Machine-learning estimates for materials that may not exist:

ML-DFT (r2SCAN) run on tetragonal Hf7VCu14Mo7Pd42 (P4mm, #99) finished: shear modulus = 76 GPa